These calculated values have been blurred a little, so none is exact

bulk 2H-WSe2, Cl on Se's site next to N on Se's site | approximate HSE06 | binding energy (positive if they attract) (between neutral defects): 1.56 eV